Estimated by a model fitted to DFT

| compound | symmetry | case | functional | remark | result |
|---|---|---|---|---|---|
| 4H-SiC | P63mc | Mo_C-P_Si complex | estimated HSE06 | shallow levels aren't counted | thermodynamic charge transition level (+3/+2) from the valence band 0.66 eV |
| Hf0.5Zr0.5O2 in hafnia's polar orthorhombic form, with Hf and Zr in alternate (001) planes | - | B_Hf-P_Hf complex | ML-predicted HSE06 | shallow levels aren't counted | -4/-5 level, VBM-referenced 5.52 eV |
| orthorhombic Si2N2O | - | complex of N occupying one O site and one Ga atom in place of a host Si atom at nearest-neighbour separation | ML-estimated HSE06 | shallow levels aren't counted | thermodynamic +1/0 level above the valence band 0.64 eV |
| diamond cubic Si | - | F_i defect and an extra Si atom between lattice sites on neighbouring sites | estimated HSE06 | shallow levels aren't counted | thermodynamic +1/-1 level above the valence band 0.96 eV |
| zinc-blende GaAs | - | interstitial Na and the Te-on-As substitution side by side | estimated HSE06 | shallow levels aren't counted | ε(+2/0) above the valence band maximum 1.25 eV |
| 2H-WS2 | - | interstitial Na beside a vacancy on the S site | ML-HSE06 | shallow levels aren't counted | +1/0 charge-state transition energy above the VBM 0.51 eV |
| zinc-blende CdTe | - | Ca_Cd-Ti_Cd complex | surrogate HSE06 | shallow levels aren't counted | ε(+2/+1) above the valence band maximum 0.83 eV |
| hexagonal GaN | - | Te_N substitution paired with a Zn atom occupying a Ga site | estimated HSE06 | shallow levels aren't counted | +2/+1 thermodynamic level (from VBM) 0.32 eV |
| beta-Ga2O3 | C2/m | Mg substitutional on Ga next to vanadium at an interstitial site | surrogate HSE | shallow levels aren't counted | (+/0) defect level above the top of the valence band 3.62 eV |
| polar orthorhombic HfO2 | - | Sn on Hf's site next to Zr on Hf's site | ML-predicted HSE06 | shallow levels aren't counted | E(0/-2) − E_VBM 4.64 eV |
| wurtzite ZnO | - | complex of Ti substituting for Zn and Ga occupying one Zn site at nearest-neighbour separation | ML-estimated HSE06 | shallow levels aren't counted | transition level above valence band (+3/+2) 1.88 eV |
| argutite (GeO₂) | - | Si-on-Ge substitution complexed with interstitial vanadium | ML-estimated DFT-HSE06 | shallow levels aren't counted | E(+2/+1) - E_VBM 2.83 eV |
| hexagonal La2O3 | - | As_La substitutional defect with I at a site normally held by O as its nearest neighbour | estimated HSE06 | shallow levels aren't counted | transition level above valence band (-3/-5) 5.04 eV |
| HfSiO4 | I41/amd | complex of P occupying one Si site and Ge on the Si sublattice at nearest-neighbour separation | ML-predicted HSE06 | shallow levels aren't counted | E(-3/-5) − E_VBM 7.03 eV |
| anatase TiO2 | I41/amd | 1NN complex of an interstitial O atom with an extra K atom between lattice sites | estimated HSE06 | shallow levels aren't counted | E(+1/-1) − E_VBM 2.67 eV |
| α-Al2O3 | R-3c | Hf on Al's site next to interstitial vanadium (V, which isn't a vacancy) | surrogate HSE06 | shallow levels aren't counted | (1+/2+) charge transition level above the VBM 5.27 eV |